{"compound": "monoclinic TaScSr2O6", "space_group": "No. 14", "system": "N on the O site", "method": "ML-r2SCAN with HSE06 band edges", "remark": "further charges may be stable", "transition level above valence band (0/-1) [eV]": 1.98}
{"compound": "Cu2MoO4", "space_group": "Fddd", "system": "Nb on Mo's site", "method": "ML-hybrid DFT (HSE06)", "remark": "further charges may be stable", "transition level above valence band (0/-1) [eV]": 0.60}
{"compound": "monoclinic MgSrB2O5", "space_group": "No. 14", "system": "Mn on the O site", "method": "ML-r2SCAN with HSE06 band edges", "remark": "further charges may be stable", "transition level above valence band (0/-1) [eV]": 4.56}
{"compound": "monoclinic Ga2Ge2O7", "space_group": "No. 15", "system": "Ge-on-Ga antisite", "method": "ML-hybrid DFT (HSE06)", "remark": "further charges may be stable", "transition level above valence band (0/-1) [eV]": 4.32}